compound; symmetry; system; theory; surface energy γ [J/m2]
K2Li2O4Si (0 1 -1); No. 2; -; ML-DFT (r2SCAN); 0.51
Ti2Sn2N; P63/mmc; (10-12) surface; ML-DFT (r2SCAN); 1.07
SrCaSc2O5; P21; (101) surface; ML-DFT (r2SCAN); 1.16
Ti2AuAl; P4/mmm; (101) surface; ML-DFT (r2SCAN); 1.88